Machine-learning estimates, not calculations

1. Pm3̄n V₃Si(110)/Fm3̄m DyH₂(111) stack: ML-predicted r²SCAN+rVV10 work of separation 2.53 J/m²
2. R3̄ CaPdF₆(011̄2)/Pbca HfO₂(011) stack: ML-predicted r²SCAN+rVV10 work of separation 1.03 J/m²
3. Fm3̄m NdSb(100)/I4₁md NbAs(001) stack: ML-predicted r²SCAN+rVV10 work of separation 2.36 J/m²
4. Fm-3m Ag(100) on P21212 Pd7Se4(010): ML-predicted r²SCAN+rVV10 work of separation 1.96 J/m²
5. Pm3̄m HoRh(100)/Fm3̄m Co(111) stack: ML-predicted r²SCAN+rVV10 work of separation 3.84 J/m²
6. Fm3̄m Cu(100)/I4/mmm K₂HgO₂(110) stack: ML-predicted r²SCAN+rVV10 (remark: this method failed a lab check: work of separation) work of separation 0.89 J/m²
7. Cu(001) bonded to N-terminated Ta₂N(0001): ML-predicted r²SCAN+rVV10 (remark: this method has passed no lab check, and failed one on pairs that react) work of separation 2.13 J/m²
8. Immm K2PtS2(011) on Pnma CaSnO3(010): ML-predicted r²SCAN+rVV10 work of separation 0.63 J/m²